Crystal & Space group & Theory & Result \\
\hline
tetragonal TlNaMgF₆ & P4₂nm & ML-r2SCAN shifted to the HSE06 gap & index of refraction at 589 nm for light polarized perpendicular to the c-axis 1.48 \\
triclinic C₆H₆KLiO₇ & P1̄ & ML-r2SCAN+rVV10 & conduction-band density-of-states effective mass 8.0 m₀ \\
monoclinic TlNa₂LuF₈ & P2/m & ML-r2SCAN shifted to the HSE06 gap & absorption threshold for vertical transitions at α = 1 μm⁻¹ 5.23 eV \\
tetragonal Sr₄Ca₇MgP₈ & I4̄ & ML-r2SCAN+rVV10 & single-crystal elastic constant C12 25 GPa \\